Estimates for ideal, clean interfaces

ZrGe(001) on a ScPt(111) substrate was studied in estimated r²SCAN+rVV10, where its work of separation equals 2.5 J/m².
Rb2SnCl6(100) on a ScBO3(10-14) substrate was studied in estimated r²SCAN+rVV10, where its work of separation equals 0.3 J/m².